Machine-learning estimates, not calculations

Task: estimate the surrogate r2SCAN+rVV10 result for L10 NbIr(100) deposited on trigonal CaMg2N2(0001) (remark: this method failed a lab check: work of separation).
Answer: work of separation 2.12 J/m²

Task: estimate the surrogate r2SCAN+rVV10 result for C2/m TaSb2(10-1) on Pnma Ni2Si(001).
Answer: work of separation 2.47 J/m²

Task: estimate the surrogate r2SCAN+rVV10 result for trigonal Ni2In3(10-10) deposited on hexagonal CdS(10-10) (remark: this method failed a lab check: work of separation).
Answer: work of separation 1.12 J/m²

Q: What does surrogate r2SCAN+rVV10 give for P63/mmc Hf(10-11) on I-42d CuPN2(110) (remark: this method failed a lab check: work of separation)?
A: The work of separation is 4.81 J/m².

Q: What does surrogate r2SCAN+rVV10 give for hexagonal AuSn(10-10) deposited on fcc Cu(111)?
A: The work of separation is 2.03 J/m².

Q: What does surrogate r2SCAN+rVV10 give for hexagonal Tm(0001) deposited on orthorhombic Ag3Sn(100)?
A: The work of separation is 2.71 J/m².

Q: What does surrogate r2SCAN+rVV10 give for pyroxene-type BiGaO3(001) deposited on α-B6O(01-12)?
A: The work of separation is 2.44 J/m².

Q: What does surrogate r2SCAN+rVV10 give for fluorite-type NiSi2(110) deposited on cubic LaRh2(110)?
A: The work of separation is 3.34 J/m².